Surrogate-model predictions

crystal & theory & remark & work of separation [J/m^2] \\
\hline
CdZnTe$_{2}$(100) [P-4m2] [zincblende (110)]/Ca$_{2}$PI(10-14) [R-3m] & ML-r2SCAN+rVV10 & - & 0.59 \\
NbGa$_{3}$(001) [I4/mmm]/ZnGeN$_{2}$(100) [Pna2$_{1}$] & ML-r2SCAN+rVV10 & this method failed a lab check: work of separation & 2.25 \\
Nb$_{4}$N$_{5}$(001) [I4/m]/V(100) [Im-3m] & ML-r2SCAN+rVV10 & - & 3.82 \\
WSi$_{2}$(110) [I4/mmm]/CoGa$_{3}$(111) [P4$_{2}$/mnm] & ML-r2SCAN+rVV10 & - & 2.59 \\
TaB(001) [Cmcm]/FeAl$_{3}$Si$_{2}$(110) [Pbcn] & ML-r2SCAN+rVV10 & - & 4.05 \\
Fm-3m Co2FeAl(111) on P6/mmm Li3N(10-10) & ML-r2SCAN+rVV10 & this method failed a lab check: work of separation & 2.32 \\
Cu$_{3}$TaSe$_{4}$(110) [P-43m]/ZrMo$_{2}$O$_{8}$(001) [C2/c] & ML-r2SCAN+rVV10 & - & 0.48 \\
Cmcm LaRh(001) on P-3m1 La2O3(0001) & ML-r2SCAN+rVV10 & this method failed a lab check: work of separation & 1.1 \\
LiPb(11-20) [R-3m]/W$_{5}$Si$_{3}$(101) [I4/mcm] & ML-r2SCAN+rVV10 & - & 1.75 \\
Ta$_{5}$Si$_{3}$(110) [I4/mcm]/Hf(10-11) [P6$_{3}$/mmc] & ML-r2SCAN+rVV10 & - & 4.15 \\
Ti(10-11) [P6$_{3}$/mmc]/ZnSiN$_{2}$(010) [Pna2$_{1}$] & ML-r2SCAN+rVV10 & this method failed a lab check: work of separation & 3.51 \\
P4/mmm TiAlN2(001) [rock salt (100)] on Cmcm TiSi2(010) & ML-r2SCAN+rVV10 & - & 2.88 \\
Al3Sc(111) on Li2O(111) (antifluorite structure) & ML-r2SCAN+rVV10 & this method failed a lab check: a work of adhesion's change between two substrates & 0.57 \\
Pm-3m YPt3(100) on I4/mcm Fe2B(001) & ML-r2SCAN+rVV10 & - & 4.61 \\
Sr(111)/rhombohedral trifluoride-structured AlF$_{3}$(11−20) & ML-r2SCAN+rVV10 & this method failed a lab check: a work of adhesion's change between two substrates & 0.64 \\
W(110) [Im-3m]/Rb$_{2}$Se(110) [Fm-3m] & ML-r2SCAN+rVV10 & this method failed a lab check: work of separation & 1.06 \\
LaRh(010) [Cmcm]/MgAl$_{2}$O$_{4}$(100) [Fd-3m] & ML-r2SCAN+rVV10 & this method failed a lab check: work of separation & 2.21 \\
NiAl(110) on ZnO(11−20) (wurtzite structure) & ML-r2SCAN+rVV10 & this method failed a lab check: a work of adhesion's change between two substrates & 1.52 \\
LaScO$_{3}$(001) [Pnma]/ZnSe(110) [F-43m] & ML-r2SCAN+rVV10 & - & 1.07 \\
Pd$_{3}$Sn(100) [Pm-3m]/ErMg(100) [Pm-3m] & ML-r2SCAN+rVV10 & - & 4.07 \\
IrO$_{2}$(110) [P4$_{2}$/mnm]/ZnAl$_{2}$S$_{4}$(100) [Fd-3m] & ML-r2SCAN+rVV10 & this method failed a lab check: work of separation & 1.76 \\
I4/mmm Pt2Si(112) on Fm-3m Th(100) & ML-r2SCAN+rVV10 & - & 3.74 \\
ZrC(100) [Fm-3m]/BP(110) [F-43m] & ML-r2SCAN+rVV10 & this method failed a lab check: work of separation & 1.63 \\
TaB$_{2}$(10-11) [P6/mmm]/PtAs$_{2}$(110) [Pa-3] & ML-r2SCAN+rVV10 & this method failed a lab check: work of separation & 2.16 \\